Estimates, from a fitted model

# ML-estimated energy gap [electron volts]; ML-estimated highest zone-centre phonon frequency [cm⁻¹]
Ba2Zn0.192Cu0.008B2S5.2 3.34 991
TlSb2AuSe6 0.93 233
O0.96Se0.04 (No. 154) 3.80 1567
Na2Sr0.97Co0.03SnS4 2.87 355
BaLi2Ta2O7 3.82 868
Sc0.9Fe0.1F3 5.29 605
K2Se3Si (No. 9) 2.73 497
CsTaSe2O7 4.50 936
Fe0.12Ga1.88O3 4.09 766
GaV2.99C0.01O9 2.49 1047
SrPCO4 6.09 1537
Ho0.5Lu0.5PO4 8.27 1086
CsAl2Ag3Se5 2.36 398
Zn1.6Mn1.4O4 1.81 666
YbSmS3 1.77 315
Cs2Te0.94Se0.06I6 1.48 163
Ti0.95Ta0.05RbSe2 0.86 291
S0.03O0.97 3.48 1786